Surrogate-model predictions

Ru7B3(0001) grown on LaSeF(0001) by ML-r2SCAN+rVV10 (remark: this method failed a lab check: work of separation) => work of separation (WoS) 1.34 J/m2
Ti2GaC(10-10) grown on KCl(110) by ML-r2SCAN+rVV10 (remark: this method failed a lab check: work of separation) => work of separation (WoS) 0.45 J/m2